A fitted model's guesses for known or invented materials

We ran ML-r²SCAN, averaged at 300 K, over all directions on P11H16C11N4 in P3 and found that its mean hole mass is 5.2 mₑ.
When AgTc(PO4)2 in P-1 is calculated with ML-r²SCAN, the hole mass is 4.9 m_e.